A fitted model's guesses for known or invented materials (not calculations).

compound	space group	case	theory	remark	ionization potential [eV]
huntite-type erbium ferroborate	R32, no. 155	(10-10)-oriented surface	ML-r2SCAN+U+rVV10	4f levels left out	6.89
SrScAlTiO6	P21	(100) surface	ML-DFT (r2SCAN)	-	6.25
orthorhombic ZnGa<sub>2</sub>TiO<sub>6</sub>	Pna2<sub>1</sub>, no. 33	(100)-oriented surface	ML-DFT (r2SCAN)	-	6.77
triclinic vanadium trifluoride oxide	P1, no. 1	(1-10)-oriented surface	ML-DFT (r2SCAN)	-	10.02
trigonal RbTh<sub>2</sub>As<sub>2</sub>P	P-3m1, no. 164	(10-10)-oriented surface	ML-DFT (r2SCAN)	-	3.97
orthorhombic ordered AlSb<sub>0.25</sub>P<sub>0.75</sub>	Pmn2<sub>1</sub>, no. 31	(010)-oriented surface	ML-r2SCAN+rVV10	-	5.57
trigonal BaCrReO<sub>6</sub>	P312, no. 149	(0001)-oriented surface	ML-DFT (r2SCAN)	-	2.46
orthorhombic ZnMn<sub>2</sub>WN<sub>4</sub>	Pmn2<sub>1</sub>, no. 31	(110)-oriented surface	ML-DFT (r2SCAN)	-	4.38
ZnGeSiO5	Pnma	(210) surface	ML-DFT (r2SCAN)	-	7.65
triclinic Ca<sub>4</sub>CoHf<sub>6</sub>Ti<sub>5</sub>O<sub>27</sub>F	P1, no. 1	(10-1)-oriented surface	ML-r2SCAN+rVV10	-	5.70
triclinic Na<sub>2</sub>Mg<sub>5</sub>Al<sub>4</sub>P<sub>8</sub>	P1, no. 1	(011)-oriented surface	ML-r2SCAN+rVV10	-	4.54
ScSbO3	C2/c	(10-1) surface	ML-DFT (r2SCAN)	-	5.90
columbite-type cadmium metaniobate	-	(110)-oriented surface	ML-r2SCAN+rVV10	-	7.42
HgIrCl5	C2/m	(31-1) surface	ML-DFT (r2SCAN)	-	6.67
rhombohedral Y<sub>2</sub>GeSe<sub>4</sub>	R-3m, no. 166	(0001)-oriented surface	ML-r2SCAN+rVV10	-	6.39
monoclinic neodymium pyrosilicate	C2/m, no. 12	(100)-oriented surface	ML-r2SCAN+rVV10	4f levels left out	6.37
rhombohedral K<sub>2</sub>CdO<sub>2</sub>	R-3m, no. 166	(0001)-oriented surface	ML-r2SCAN+rVV10	-	2.39
CsNdS2	C2/c	(001) surface	ML-DFT (r2SCAN)	4f levels left out	3.87
monoclinic ordered Sc<sub>2</sub>Se<sub>0.5</sub>S<sub>2.5</sub>	Cm, no. 8	(010)-oriented surface	ML-r2SCAN+rVV10	-	5.90
rhombohedral Zn<sub>6</sub>Fe<sub>2</sub>O<sub>9</sub>	R-3, no. 148	(2-1-16)-oriented surface	ML-DFT (r2SCAN)	-	5.19
monoclinic Tb<sub>2</sub>H<sub>28</sub>C<sub>28</sub>Br<sub>5</sub>N<sub>3</sub>	C2/m, no. 12	(023)-oriented surface	ML-DFT (r2SCAN)	4f levels left out	5.90
F6 In1 K2 Sc1(1 1 1)	Fm-3m, #225	-	ML-DFT (r2SCAN)	-	4.97
CdBeBr4	I41cd	(100) surface	ML-DFT (r2SCAN)	-	7.19
tetragonal AgMg<sub>2</sub>AlSe<sub>4</sub>	I-42m, no. 121	(001)-oriented surface	ML-r2SCAN+rVV10	-	6.34